1. ML arsenene on a cobalt disilicide (111) electrode: ML-r2SCAN+rVV10 rigid work of separation 0.79 J/m2
2. SrPd(PO4)2 (No. 147), single Pd ↔ Sr site swap, charge: 0: ML-r2SCAN meta-GGA formation energy of a close antisite pair 5.25 eV
3. Li15Mo3W2O20 (201) (No. 8), from the bulk band edges: ML-HSE06 hybrid DFT ionization potential (IP) 4.07 eV
4. MgPtCu2 (105) (No. 139): ML-r2SCAN meta-GGA H adsorption energy (r2SCAN) -0.54 eV
5. Pt(111) on TiO2(110) (brookite structure): ML-r2SCAN+rVV10 (remark: this method failed a lab check) work of separation 0.87 J/m2
6. Be8B5N10I (Imma), B vacancy, in the growth that favours it most: ML-r2SCAN with HSE06 band edges (remark: further charges may be stable) formation energy (E_F = E_g/2) 5.28 eV
7. Ca3Ga8 (No. 71): ML-r2SCAN meta-GGA shear modulus of elasticity 35.2 GPa
8. DyNbO4 (I41/a), interstitial As: an ML model of the study of a defect (r2SCAN, against HSE06's band edges) (remark: further charges may be stable) E_form (mid-gap Fermi level, growth conditions favoring the defect) 4.16 eV
9. film of a-Zr0.6Si0.4O2 on gallium antimonide: ML-r2SCAN with hybrid band edges (remark: a learned potential made the glass; this method failed a lab check) ΔE_c (Zr0.6Si0.4O2 relative to GaSb) 2.37 eV
10. amorphous silicon phosphorus oxynitride (P/(Si+P) = 0.12, N/(N+O) = 0.83): ML-r2SCAN meta-GGA (remark: a learned potential made the glass) ε(0) 7.9
11. magnesium diboride (10−11) with a titanium(0001) overlayer: ML-r2SCAN+rVV10 (remark: this method failed a lab check) work of separation 3.94 J/m2
12. Sr7Ga3N2 (Cmmm), (110) surface: ML-GGA-PBEsol WF 2.62 eV
13. RbBa7Bi3Se3 (R3): ML-HSE06 hybrid DFT predicted VBM–CBM gap 1.48 eV
14. Zr10Al13W4C20 (301) (No. 140): an ML model of the study of adsorption in HSE06 (starting from r2SCAN's structures) oxygen adsorption energy calculated with the HSE06 hybrid functional -2.00 eV
15. BaHf5O11 (110) (No. 14): ML-r2SCAN meta-GGA γ_surf 1.11 J/m2
16. Co3NiPt4 (No. 139): ML-r2SCAN meta-GGA formation enthalpy -0.13 eV atom⁻¹